Source of all values: a machine-learned model estimating the named method's output, not calculations or measurements. Some random noise has been added.

This section concerns vanadium at an interstitial site placed at the amorphous TaYO4-on-Si(001) interface (remark: an idealized interface; a learned potential made the glass), whose minimum segregation energy (interface minus semiconductor interior, at the most favourable site) in surrogate r2SCAN is 0.1 eV.
Estimated interface segregation energy (referenced to the dopant inside the semiconductor, negative if the best interface site attracts it) for the Ni2Si (Co2Si type)/SiGe(001) interface with an interstitial Cu atom (remark: an idealized interface) (surrogate r2SCAN): -2.0 eV.
We report the surrogate r2SCAN segregation energy (energy change on moving the dopant from inside the semiconductor to its most stable interface site) for substitutional Ga on the Si site at the interface of NbCrN (relaxed from COD 1528599) on Si(001) (remark: an idealized interface) as -0.62 eV.
Density functional theory with surrogate r2SCAN puts the interface segregation energy (lowest-energy interface site minus semiconductor bulk site) for an interstitial Li atom at the HfNi2Si2/Si(001) interface (remark: an idealized interface) at -1.2 eV.
Note that the surrogate r2SCAN segregation energy (best interface site versus semiconductor bulk, negative values favour pile-up) for the C_i defect placed at the Y-on-Si(110) interface (remark: an idealized interface) is -2.4 eV.
Method: surrogate r2SCAN; property: dopant segregation energy (best interface site relative to the semiconductor interior, negative if the interface is preferred); structure: the TiSi (FeB type)/Ge(111) heterointerface hosting the Zn_Ge substitutional defect (remark: an idealized interface); value: -1.1 eV.
The surrogate r2SCAN prediction for the interface segregation energy of Mg occupying one Si site at the interface that Si(001) forms with Hf3Si2 (U3Si2 type) (remark: an idealized interface) is -2.5 eV.
Surrogate r2SCAN puts the segregation energy (best interface site versus semiconductor bulk, negative values favour pile-up) for the In-on-Si substitution at the interface of Si(110) with an overlayer of Au (remark: an idealized interface) at -1.73 eV.
With exchange and correlation described by surrogate r2SCAN, the bulk-to-interface segregation energy for N substituting for Si at the interface of RuO2 on SiGe(001) (remark: an idealized interface) is -2.1 eV.
The surrogate r2SCAN result for the best-site segregation energy (interface minus semiconductor interior) of a single Sn atom replacing Si sitting between the CaGe film and the Si(001) surface (remark: an idealized interface) is -0.9 eV.
[surrogate r2SCAN] The segregation energy per atom (most stable interface position minus a position inside the semiconductor) for the Co_i defect at the interface of Ge(001) with an overlayer of amorphous PrYO3 (remark: an idealized interface; a learned potential made the glass) is -0.4 eV.
